Estimated by a model fitted to DFT

Q: What does ML-predicted HSE06 give for vacancy-assisted diffusion of substitutional Ni on C sites in silicon carbide (P6_3mc) (4H, doubly negative)?
A: The migration barrier is 4 eV.